Values estimated by a neural network for known or invented materials (not calculations)

[ML-r2SCAN] Ni3Tl3SbO15 (R-3): shear modulus = 60 GPa
[ML-r2SCAN] Rh3Ho2Si5 (Ibam): shear modulus = 64 GPa
[ML-r²SCAN+rVV10] LaScSe3 (P-1): shear modulus = 28.4 GPa
[ML-r2SCAN] AgMnIn4S8 (R3m): shear modulus = 18.1 GPa
[ML-PBEsol] WAcC2 (Pnma): shear modulus = 87 GPa
[ML-r2SCAN] La3YRh8 (R3m): shear modulus = 46.7 GPa
[ML-r2SCAN] Al3ZnIr4 (R-3m): shear modulus = 134 GPa
[ML-r²SCAN+D4] Ta8PtC4S8 (R-3m): shear modulus = 55 GPa